Compound & Method & Remark & Result \\
\hline
junction between β-(AlxGa1−x)2O3 (x = 0.75) and β-Al1.25In0.5Ga0.25O3 (substrate: β-Al1.25Ga0.75O3(010)) & an ML model of a dielectric-dependent hybrid + SOC & this method failed a lab check & conduction band offset ΔEc (positive if lower in β-Al1.5Ga0.5O3) -1.3 eV \\
junction between lead titanate and BiGaO3 (substrate: PbHf0.75Sn0.25O3(001)) & an ML model of a dielectric-dependent hybrid + SOC & this method failed a lab check & conduction band offset ΔEc (positive if lower in PbTiO3) 0.3 eV \\
junction between strontium zirconate and KTaxNb1−xO3 (x = 0.5) (substrate: PbSnO3(001)) & an ML model of a dielectric-dependent hybrid + SOC & this method failed a lab check & conduction band offset ΔEc (positive if lower in SrZrO3) -2.2 eV \\
β-Al0.25Ga1.75O3/β-Al0.5In0.5GaO3 on β-In0.25Ga1.75O3(010) & an ML model of a dielectric-dependent hybrid + SOC & this method failed a lab check & conduction band offset ΔEc (positive if lower in β-Al0.25Ga1.75O3) -0.3 eV \\